Surrogate-model predictions

hexagonal Ti5Si3(10-10)/cubic HfRu(110) junction by estimated r2SCAN+rVV10 => work of separation 4.02 J m-2
Ce(001) bonded to HfO2(100) (polar orthorhombic hafnia structure) by estimated r2SCAN+rVV10 (remark: this method failed a lab check: a work of adhesion's change between two substrates) => work of separation 1.92 J m-2
rhombohedral Bi3Se4(0001)/pyrite-type RuTe2(111) junction by estimated r2SCAN+rVV10 (remark: this method failed a lab check: work of separation) => work of separation 0.97 J m-2
cubic CoSi(110)/rock-salt NdTe(100) junction by estimated r2SCAN+rVV10 => work of separation 1.72 J m-2
orthorhombic Al4CO4(010)/anti-Ruddlesden-Popper Ca4P2O(001) junction by estimated r2SCAN+rVV10 => work of separation 0.69 J m-2
cubic Mo3Ge(100)/SiO2(100) (I-42d) junction by estimated r2SCAN+rVV10 (remark: this method failed a lab check: work of separation) => work of separation 2.25 J m-2
oP10-CrB4(001)/tetragonal Mn2Au(110) junction by estimated r2SCAN+rVV10 => work of separation 3.45 J m-2
Fm-3m Ag(110) on C2/m Pt3Si(10-1) by estimated r2SCAN+rVV10 => work of separation 2.57 J m-2
fcc Au(100)/cubic TiRu(110) junction by estimated r2SCAN+rVV10 => work of separation 3.64 J m-2
pyrochlore Bi2Ir2O7(110)/cubic BeSe(110) junction by estimated r2SCAN+rVV10 (remark: this method failed a lab check: work of separation) => work of separation 1.84 J m-2
rhombohedral As(0001)/cubic Rb2Se(111) junction by estimated r2SCAN+rVV10 (remark: this method failed a lab check: work of separation) => work of separation 0.22 J m-2
F-43m LuNiSb(100) on Fm-3m CaS(100) by estimated r2SCAN+rVV10 => work of separation 0.85 J m-2
rock-salt ThP(100)/monoclinic As2Se3(010) junction by estimated r2SCAN+rVV10 (remark: this method failed a lab check: work of separation) => work of separation 0.8 J m-2
1T-PdTe2(0001)/AlB2-type YbSi2(10-11) junction by estimated r2SCAN+rVV10 => work of separation 1 J m-2
PbFCl-type BaHBr(001)/hexagonal MgTe(10-10) junction by estimated r2SCAN+rVV10 => work of separation 0.25 J m-2
P-6m2 MoC(10-10) on P4/mmm MnPt(110) by estimated r2SCAN+rVV10 => work of separation 3.88 J m-2
cubic LaSn3(100)/cubic HfN(100) junction by estimated r2SCAN+rVV10 => work of separation 1.66 J m-2
hexagonal NiSb(10-10)/tetragonal TlInSe2(211) junction by estimated r2SCAN+rVV10 (remark: this method failed a lab check: work of separation) => work of separation 0.6 J m-2
monoclinic MoO2(10-1)/spinel Co3O4(111) junction by estimated r2SCAN+rVV10 (remark: this method failed a lab check: work of separation) => work of separation 1.26 J m-2
tetragonal Hf2Si(101)/rhombohedral PtTe(0001) junction by estimated r2SCAN+rVV10 => work of separation 1.81 J m-2
orthorhombic HfSi(001)/tetragonal Bi2O2Te(112) junction by estimated r2SCAN+rVV10 (remark: this method failed a lab check: work of separation) => work of separation 1.87 J m-2
Pd(111) bonded to Al2O3(0001) (corundum structure) by estimated r2SCAN+rVV10 (remark: this method failed a lab check: a work of adhesion's change between two substrates) => work of separation 1.33 J m-2
cubic AlAs(111)A/cubic SrF2(111) junction by estimated r2SCAN+rVV10 => work of separation 1.12 J m-2
Cu3Au-type PaIr3(111)/delafossite PtCoO2(0001) junction by estimated r2SCAN+rVV10 => work of separation 5.95 J m-2
Pm-3m PdCu3(110) on Cmcm TiSi2(010) by estimated r2SCAN+rVV10 => work of separation 3.96 J m-2
TiSi2(111) (Fddd)/orthorhombic LaRh(001) junction by estimated r2SCAN+rVV10 => work of separation 3.01 J m-2
Pm-3m ScPt3(111) on Pnnm OsP2(010) by estimated r2SCAN+rVV10 (remark: this method failed a lab check: work of separation) => work of separation 3.6 J m-2
hexagonal LaCu2(10-10)/rhombohedral GaF3(01-12) junction by estimated r2SCAN+rVV10 (remark: this method failed a lab check: work of separation) => work of separation 2.18 J m-2
tetragonal Y2BiO2(001)/hexagonal Tb(10-10) junction by estimated r2SCAN+rVV10 => work of separation 2.55 J m-2
tetragonal HfO2(001)/cubic ZnAl2O4(100) junction by estimated r2SCAN+rVV10 => work of separation 2.93 J m-2
cubic ZnSe(110)/tetragonal SrCu2O2(100) junction by estimated r2SCAN+rVV10 => work of separation 0.55 J m-2
Fd-3m LaRu2(110) on P6/mmm LaCu2(0001) by estimated r2SCAN+rVV10 => work of separation 3.36 J m-2